ML estimates for materials that may not exist (not simulated directly).

formula  symmetry  functional  plasma frequency [eV]
Zn5Sc  Amm2  ML-DFT-r2SCAN  5.23
Ta6TiGeB3As2  P3m1, #156  ML-DFT-r2SCAN  3.37
holmium rhodium indium germanide Ho7Rh4InGe12  P4/m, #83  ML-DFT-r2SCAN  2.79
Y2CaPt4Zn3 intermetallic  P-4m2, #115  ML-DFT-r2SCAN  3.96
yttrium rhodium phosphide Y3Rh3P8  Immm, #71  ML-DFT-r2SCAN  2.69
TaMn2NbFe3Pd  Pmmm, #47  ML-DFT-r2SCAN  3.07
La6MgAl intermetallic  I4/mmm, #139  ML-DFT-r2SCAN  2.53
Mg3Pt2Zn4  P-3m1  ML-DFT-r2SCAN  6.66
Ce3Ge7Zn2  R-3m, #166  ML-DFT-r2SCAN  2.50
strontium manganese oxide SrMn2O6  P-31m, #162  ML-r²SCAN+U  0.91
ZrTiAl11Ag intermetallic  Immm, #71  ML-DFT-r2SCAN  4.00
Ti3FeNi12  P4/mmm  ML-DFT-r2SCAN  2.28
BaAgAu4Zr2 intermetallic  R-3m, #166  ML-DFT-r2SCAN  3.22
LaMn intermetallic  Pmmm, #47  ML-DFT-r2SCAN  2.41
Ta4GeC2Se  P-6m2, #187  ML-DFT-r2SCAN  4.86
PrPd2In  Fm-3m  ML-DFT-r2SCAN  5.34